Machine-learning estimates, not calculations

hafnia (HfO2) (space group No. 29), Te–C defect pair (Te_O–C_O)
functional: estimated HSE06 hybrid DFT
remark: shallow levels aren't counted
transition level above valence band (0/-2): 3.78 eV

α-quartz silica, Li–P defect pair (Li_i–P_Si)
functional: ML-estimated HSE06 hybrid DFT
remark: shallow levels aren't counted
transition level above valence band (+2/0): 4.31 eV